However they are worded, all statements below give machine-learned estimates of the named method's results, not calculations or measurements. Some random noise has been added.

Surrogate HSE06 puts the incremental binding energy (separate cluster and interstitial minus the combined complex, all neutral) for an extra O atom between lattice sites added to the Si3V complex in germanium at 3.1 eV.
For the complex formed when interstitial C joins a single BeV defect in silicon, the surrogate HSE06 incremental binding energy (separate cluster and interstitial minus the combined complex, all neutral) is about 5.63 eV.
As for germanium containing one N atom in an interstitial position attached to a single BiV defect, the neutral-interstitial binding energy with surrogate HSE06 comes out at about 2.66 eV.
Within the surrogate HSE06 approximation, the binding energy (separated minus paired, all defects neutral) for a substitutional Re atom next to a single Nb atom replacing Si in silicon takes the value 2.20 eV.
With the surrogate HSE06 functional, the association energy (energy released on pairing, with all species neutral) for Bi at a site normally held by Si and the Ru_i defect on neighbouring sites in silicon works out to 0.10 eV.
[surrogate HSE06] The neutral complex binding energy for C at an interstitial site with one Sc atom in an interstitial position as its nearest neighbour in SiGe, ordered as zinc blende (the real alloy is random) is 2.1 eV.
Next is a single NSb2V defect in Ge (remark: all defects neutral), where surrogate HSE06 puts the total cluster binding energy at 4.9 eV.
Question: For the 1NN complex of a substitutional Ti atom with the Li_Si substitutional defect in silicon, what is the association energy (energy released on pairing, with all species neutral) in surrogate HSE06? Answer: 2.8 eV.
Estimated neutral-pair binding energy for substitutional Mg on the Ge site paired with a single Fe interstitial at nearest-neighbour distance in SiGe, ordered as zinc blende (the real alloy is random) (surrogate HSE06): 2.4 eV.
Note that the surrogate HSE06 incremental interstitial binding energy for the O_i defect added to the vacancy-centred BiV cluster in Si (remark: all defects neutral) is about 2.1 eV.
At the surrogate HSE06 level, the neutral-pair binding energy (positive when the pair is more stable than its separate neutral parts) for an interstitial O atom and interstitial Cl side by side in germanium is 0.3 eV.
With exchange and correlation described by surrogate HSE06, the pair binding strength (energy by which the neutral pair lies below its separate neutral constituents) for In substituting for Si adjacent to S at an interstitial site in SiGe is 0.28 eV.
